At the ML-r²SCAN level, the SrRhCuSi2(112) surface in I-4m2 shows a work function of 3.67 eV.
At the ML-r²SCAN+rVV10 level, Sr6N2Te3 in R-3c (remark: without LO-TO splitting) shows a highest zone-center phonon frequency of 445 cm-1.